ML estimates.

ML-r2SCAN gives a dilute Si impurity in Pt (No. 225) a solution energy E_sol (elemental solute reference) of -1.4 eV.
ML-r2SCAN+rVV10 with HSE06 band edges gives a Fm-3m MgS(100)/I-42d CuInSe2(110) junction a valence-band edge of MgS above that of CuInSe2 of -1.4 eV.
ML-r2SCAN+rVV10 predicts that Sc2GeS5 (No. 12) has an effective mass of a hole (m*h) of 1.1 m_e.
ML-r2SCAN+rVV10 predicts that RbAuGeS3 (No. 12) has a bulk modulus B0 of 19 GPa.
ML-r2SCAN+rVV10 with HSE06 band edges gives P4/mmm FePt(001) on P2/c InTaO4(010) (remark: this method failed a lab check) an electron barrier height of 1.2 eV.
ML-r2SCAN+rVV10 predicts that P4Au10Cl2MnN2 (No. 15) (remark: without LO-TO splitting) has a top zone-centre optical mode of 780 cm-1.
ML-r2SCAN gives melt-quenched amorphous SiYMgAlON (22.7 at.% Si, 8.1 at.% Y, 4.2 at.% Mg, 3.5 at.% Al, 50.4 at.% O and 11.1 at.% N) (remark: a learned potential made the glass) a low-frequency dielectric constant of 9.
ML-r2SCAN+rVV10 gives a (0001)-oriented surface of Zr6C5Sb2 (No. 166) a surface energy σ of 0.2 J/m².
ML-r2SCAN with HSE06 band edges gives a Sb antisite on the Al site (SbAl) in ordered Ga0.5Al0.5Sb (No. 122) (remark: further charges may be stable) a (1+/0) charge transition level above the VBM of 0.9 eV.
ML-r2SCAN+rVV10 predicts that Fm-3m Cs2GeF6(111) on Pnma Ca2GeO4(100) (remark: this method failed a lab check) has a work per unit area to separate the interface into two free surfaces of 0.6 J/m².
ML-r2SCAN gives YReC2 (No. 166) an unscreened plasma frequency of 4.0 eV.
ML-r2SCAN+rVV10 gives C16H20MgMo6N6O22 (P-1) a CBM effective mass of 9 m_e.